Estimates, from a fitted model

# ML-estimated θ_D [K]; ML-estimated T_m [K]; ML-estimated modulus of compression [gigapascals]; ML-estimated Youngs modulus [gigapascals]
Zn$_{12}$Ni: 330 850 93 119
ScSbAu: 240 1500 87 102
Ni0.05Mn2.85Ga: 390 1300 95 161
K(SnSe$_2$)$_2$: 160 840 20.9 26.6
Co$_3$ZrP: 410 1700 188 253
SiSbPd: 290 1100 98 119
Rb$_9$Cd$_3$As$_7$Pd$_2$: 160 940 22.5 28.3
ScPRu: 440 2000 181 261
Dy$_2$Nb$_3$Si$_4$: 430 2300 140 227
BaSbO: 210 1500 44.4 56
LuCr$_6$As$_6$: 350 1500 104 147
LaPt$_{0.34}$Si$_{1.66}$: 340 1800 96 131
BaFe$_2$Te$_2$O: 200 1400 38.4 52
AgPt$_2$: 260 1600 213 175
Cr$_4$SnTe$_7$: 200 1200 40.9 59
GeMo: 480 1800 197 271
V$_2$Al$_{20}$Ti$_{0.2}$ (Fd$\bar{3}$m, no. 227): 440 1200 92 126
CaCu$_2$Si$_{1.8}$Ge$_{0.2}$: 430 1400 95 138
NbAl$_{1.82}$Cu$_{0.18}$: 500 1800 143 225
Li3F2: 640 990 54 86
CaCu$_4$Te$_8$: 180 910 44.0 44.6
LaCrSi$_3$: 370 1600 99 163
HfSi2Sn2: 320 1200 97 136
CoDySe: 270 1700 88 115